Fm-3m PbF2(111) on Fm-3m CoSi2(111) by ML-r2SCAN+rVV10 → minimum interfacial distance 1.67 Å
monoclinic Zn$_{3}$Mo$_{2}$O$_{9}$(10-2) deposited on TiO$_{2}$(112) (I4$_{1}$/amd) by ML-r2SCAN+rVV10 → minimum interfacial distance 1.92 Å
Fd-3m ZrMo2(100) on P42/mnm SnO2(101), fit 2 by ML-r2SCAN+rVV10 → minimum interfacial distance 1.98 Å
P63mc CdS(11-20) on P-3m1 Co2AlSi2(11-20) by ML-r2SCAN+rVV10 → minimum interfacial distance 2.21 Å
cubic Ca(100) deposited on rhombohedral Bi$_{2}$GeTe$_{4}$(0001) by ML-r2SCAN+rVV10 → minimum interfacial distance 2.98 Å
monoclinic Sr$_{2}$B$_{2}$O$_{5}$(001) deposited on cubic BeS(110) by ML-r2SCAN+rVV10 → minimum interfacial distance 1.59 Å
fcc Cu(110) deposited on cubic YN(100) by ML-r2SCAN+rVV10 → minimum interfacial distance 2.02 Å
F-43m SiGe(110) on I4/mmm Ba2ZrO4(110) by ML-r2SCAN+rVV10 → minimum interfacial distance 1.71 Å
P-3m1 Ta2C(0001) on P21/c Co2Al9(101), fit 2 by ML-r2SCAN+rVV10 → minimum interfacial distance 2.50 Å
trigonal CaMg$_{2}$As$_{2}$(10-11) deposited on tetragonal CuGaS$_{2}$(110) by ML-r2SCAN+rVV10 → minimum interfacial distance 2.37 Å
α-Pa(110) deposited on trigonal TiS$_{2}$(0001) by ML-r2SCAN+rVV10 → minimum interfacial distance 2.69 Å
monoclinic As$_{2}$Te$_{3}$(001) deposited on cuprite Cu$_{2}$O(110), lattice match 2 by ML-r2SCAN+rVV10 → minimum interfacial distance 2.30 Å
cubic ZrN(100) deposited on cubic MgAu(110) by ML-r2SCAN+rVV10 → minimum interfacial distance 2.53 Å
trigonal NiTe$_{2}$(0001) deposited on trigonal GeO$_{2}$(10-11), lattice match 4 by ML-r2SCAN+rVV10 → minimum interfacial distance 2.08 Å
I4/mmm Pt2Si(100) on Fd-3m LaRu2(111) by ML-r2SCAN+rVV10 → minimum interfacial distance 2.52 Å
tetragonal TaAs(001) deposited on rhombohedral CuGaO$_{2}$(11-20) by ML-r2SCAN+rVV10 → minimum interfacial distance 2.00 Å
hexagonal VP(10-10) deposited on antifluorite Ir$_{2}$P(100) by ML-r2SCAN+rVV10 → minimum interfacial distance 2.26 Å
hexagonal ZrNi$_{3}$(10-11) deposited on tetragonal CrO$_{2}$(110) by ML-r2SCAN+rVV10 → minimum interfacial distance 1.89 Å
Fm-3m BaF2(110) on Fm-3m TiN(100) by ML-r2SCAN+rVV10 → minimum interfacial distance 2.10 Å
R-3m Ti5Al2C3(0001) on P63/mmc AgCoO2(10-10) by ML-r2SCAN+rVV10 → minimum interfacial distance 1.95 Å
B2 TbMg(110) deposited on trigonal SnS$_{2}$(0001) by ML-r2SCAN+rVV10 → minimum interfacial distance 2.39 Å
orthorhombic HfSi$_{2}$(021) deposited on tetragonal Na$_{2}$HgO$_{2}$(001), lattice match 3 by ML-r2SCAN+rVV10 → minimum interfacial distance 1.62 Å
I41/amd Sn(101) on P-43m Cu3TaSe4(100) by ML-r2SCAN+rVV10 → minimum interfacial distance 2.64 Å
I-42d CuGaS2(110) on F-43m GaSb(110) by ML-r2SCAN+rVV10 → minimum interfacial distance 2.39 Å
cubic GaN(110) deposited on cubic CdTe(110), lattice match 2 by ML-r2SCAN+rVV10 → minimum interfacial distance 2.24 Å
6H SiC(10-10) deposited on D03 Fe$_{3}$Al(100) by ML-r2SCAN+rVV10 → minimum interfacial distance 1.92 Å
Pnnm FeAs2(101) on Fm-3m Cu(100), fit 2 by ML-r2SCAN+rVV10 → minimum interfacial distance 2.32 Å
monoclinic TaSb$_{2}$(001) deposited on rhombohedral GeSb$_{2}$Te$_{4}$(0001) by ML-r2SCAN+rVV10 → minimum interfacial distance 2.80 Å
orthorhombic Zr$_{3}$AlN(010) deposited on tetragonal GeO$_{2}$(101), lattice match 4 by ML-r2SCAN+rVV10 → minimum interfacial distance 2.01 Å
Pca21 PtGeSe(010) on I4/mmm Ca2ZnN2(001) by ML-r2SCAN+rVV10 → minimum interfacial distance 3.04 Å
fcc Al(100) deposited on Ni$_{3}$As(110) (I-4) by ML-r2SCAN+rVV10 → minimum interfacial distance 2.31 Å
I-42d CuBSe2(101) on P-6m2 WC(10-10) by ML-r2SCAN+rVV10 → minimum interfacial distance 1.86 Å